These calculated values have been blurred a little, so none is exact

{"compound": "monoclinic hafnium(IV) oxide", "system": "S-F pair (S_O–F_i)", "method": "approximate HSE06", "remark": "S_O–F_i(+3) can rearrange into a lower defect; S_O–F_i can rearrange into a lower defect; the host may rearrange around S_O–F_i(+3); F_i can rearrange into a lower defect", "E_b (positive means attraction) for S_O⁺⁴ + F_i⁻¹ ⇌ (S_O–F_i)⁺³ [eV]": 2.15}